Estimates for ideal, clean interfaces

P63/mmc Nb2AlC(0001) on P63/mcm Sc5Si3(0001) / ML-estimated r2SCAN+rVV10 / separation work 4.18 J/m2
Pt(001) on Ti-ended Ti2AlN(0001) (211 MAX structure) / ML-estimated r2SCAN+rVV10 (remark: this method has passed no lab check, and failed one on pairs that react) / ideal work of separation (W_sep) 6.66 J/m2